Pm-3m PrB6(111) on P-3m1 CaMg2Sb2(0001) / ML-r²SCAN+rVV10 with HSE06 band edges (remark: this method failed a lab check; 4f levels left out) / electron Schottky barrier: 0.84 eV
fluorite-type NiSi2(110)/monoclinic V2Se9(110) interface / ML-r²SCAN+rVV10 with HSE06 band edges (remark: this method failed a lab check) / electron Schottky barrier: 0.81 eV
hexagonal TaB2(10-12)/orthorhombic AlGaN2(100) [wurtzite (11-20)] interface / ML-r²SCAN+rVV10 with HSE06 band edges (remark: this method failed a lab check) / electron Schottky barrier: 1.70 eV
cubic V3Ge(111)/tetragonal K2MgH4(001) interface / ML-r²SCAN+rVV10 with HSE06 band edges (remark: this method failed a lab check) / electron Schottky barrier: 1.11 eV
cubic TbHg(100)/γ-Bi2MoO6(100) interface / ML-r²SCAN+rVV10 with HSE06 band edges (remark: this method failed a lab check; 4f levels left out) / electron Schottky barrier: 0.19 eV
hexagonal SrPd5(0001)/cubic CaO(100) interface / ML-r²SCAN+rVV10 with HSE06 band edges (remark: this method failed a lab check) / electron Schottky barrier: 2.99 eV
orthorhombic RuB2(110)/cubic GaSb(100) interface / ML-r²SCAN+rVV10 with HSE06 band edges (remark: this method failed a lab check) / electron Schottky barrier: 0.54 eV
hexagonal AlB2(10-12)/rhombohedral InF3(01-12) interface / ML-r²SCAN+rVV10 with HSE06 band edges (remark: this method failed a lab check) / electron Schottky barrier: 0.25 eV
Pbcn Mo2C(111) on P41212 SiO2(001) / ML-r²SCAN+rVV10 with HSE06 band edges (remark: this method failed a lab check) / electron Schottky barrier: 3.12 eV
tetragonal TiAl(101)/orthorhombic AlGaN2(010) [wurtzite (10-10)] interface, fit 2 / ML-r²SCAN+rVV10 with HSE06 band edges (remark: this method failed a lab check) / electron Schottky barrier: 1.82 eV
cubic SrPd2(110)/rhombohedral InSe(0001) interface / ML-r²SCAN+rVV10 with HSE06 band edges (remark: this method failed a lab check) / electron Schottky barrier: 0.12 eV
cubic ThN(100)/cubic Cu3VS4(110) interface / ML-r²SCAN+rVV10 with HSE06 band edges (remark: this method failed a lab check) / electron Schottky barrier: 0.49 eV